1. SnO₂ (101)/YNbO₄ (221̄) junction: ML-r²SCAN+rVV10 (remark: this method failed a lab check) work per unit area to separate the interface into two free surfaces 2.47 J m-2
2. Fm-3m MgO(100) on Cmce P(010): ML-r²SCAN+rVV10 (remark: this method failed a lab check) work per unit area to separate the interface into two free surfaces 0.43 J m-2
3. TaAs₂ (201̄)/Cu (110) junction, coincidence cell 4: ML-r²SCAN+rVV10 (remark: this method failed a lab check) work per unit area to separate the interface into two free surfaces 2.45 J m-2
4. Pm-3m CoAl(100) on Im-3m Fe(100): ML-r²SCAN+rVV10 (remark: this method failed a lab check) work per unit area to separate the interface into two free surfaces 5.96 J m-2
5. R-3m Bi(0001) on Cmcm ZrTe5(010): ML-r²SCAN+rVV10 (remark: this method failed a lab check) work per unit area to separate the interface into two free surfaces 0.29 J m-2
6. BaNbO₃ (100)/SrMg (110) junction: ML-r²SCAN+rVV10 (remark: this method failed a lab check) work per unit area to separate the interface into two free surfaces 1.47 J m-2
7. In (110)/AlInAs₂ (001) [zincblende (100)] junction: ML-r²SCAN+rVV10 (remark: this method failed a lab check) work per unit area to separate the interface into two free surfaces 0.94 J m-2
8. Fm-3m YN(100) on P4/nmm Bi2OS2(001): ML-r²SCAN+rVV10 (remark: this method failed a lab check) work per unit area to separate the interface into two free surfaces 0.71 J m-2
9. SrSnO₃ (001)/CaF₂ (111) junction: ML-r²SCAN+rVV10 (remark: this method failed a lab check) work per unit area to separate the interface into two free surfaces 1.17 J m-2
10. I-4 Ni3P(110) on P4/mmm Ba2Nb5O9(001): ML-r²SCAN+rVV10 (remark: this method failed a lab check) work per unit area to separate the interface into two free surfaces 1.56 J m-2
11. Cmc21 SrBi2Ta2O9(100) on P42/mnm SnO2(101): ML-r²SCAN+rVV10 (remark: this method failed a lab check) work per unit area to separate the interface into two free surfaces 2.37 J m-2
12. Bi₃Se₄ (0001)/As₂O₅ (101) junction: ML-r²SCAN+rVV10 (remark: this method failed a lab check) work per unit area to separate the interface into two free surfaces 0.66 J m-2
13. Fm-3m RbI(100) on P-3m1 Ba3MgNb2O9(01-11): ML-r²SCAN+rVV10 (remark: this method failed a lab check) work per unit area to separate the interface into two free surfaces 0.57 J m-2
14. Ca₃WO₆ (010)/GaAs (110) junction, coincidence cell 2: ML-r²SCAN+rVV10 (remark: this method failed a lab check) work per unit area to separate the interface into two free surfaces 1.19 J m-2
15. Ba₄Sb₂O (101)/CaTiO₃ (010) junction: ML-r²SCAN+rVV10 (remark: this method failed a lab check) work per unit area to separate the interface into two free surfaces 1.40 J m-2
16. NiAs (101̄0)/NbAs (001) junction: ML-r²SCAN+rVV10 (remark: this method failed a lab check) work per unit area to separate the interface into two free surfaces 3.29 J m-2
17. P4/mmm SrNb4O6(001) on R3m InSe(0001), fit 2: ML-r²SCAN+rVV10 (remark: this method failed a lab check) work per unit area to separate the interface into two free surfaces 0.66 J m-2
18. Mo₂N (001)/LiPb (112̄0) junction: ML-r²SCAN+rVV10 (remark: this method failed a lab check) work per unit area to separate the interface into two free surfaces 1.88 J m-2
19. LiBr (100)/CsN₃ (110) junction: ML-r²SCAN+rVV10 (remark: this method failed a lab check) work per unit area to separate the interface into two free surfaces 0.17 J m-2
20. I4/mcm Hf2Ge(211) on I-42d AgGaSe2(101): ML-r²SCAN+rVV10 (remark: this method failed a lab check) work per unit area to separate the interface into two free surfaces 1.94 J m-2
21. BaO (100)/trigonal SiO₂ (101̄1) junction, coincidence cell 2: ML-r²SCAN+rVV10 (remark: this method failed a lab check) work per unit area to separate the interface into two free surfaces 2.23 J m-2
22. Pm-3m HfIr3(100) on Fm-3m NaCl(100): ML-r²SCAN+rVV10 (remark: this method failed a lab check) work per unit area to separate the interface into two free surfaces 0.72 J m-2
23. P-31c Ti6O(0001) on P63mc CdS(11-20): ML-r²SCAN+rVV10 (remark: this method failed a lab check) work per unit area to separate the interface into two free surfaces 2.58 J m-2
24. Li (110)/InSe (0001) [P6₃/mmc] junction: ML-r²SCAN+rVV10 (remark: this method failed a lab check) work per unit area to separate the interface into two free surfaces 1.20 J m-2